# Neural-network predictions for known or invented materials

- Al3AsO3 (Pmm2), temperature: 300: ML-r²SCAN+rVV10 isotropic average of the lattice thermal conductivity tensor at 300 K without isotopic disorder (phonon Boltzmann equation, r2SCAN meta-GGA) 21 W/mK
- RbLuSb2O7 (Imma), evaluated at temperature T = 300 K: ML-r²SCAN+U kL (no isotope scattering) 3.2 W/mK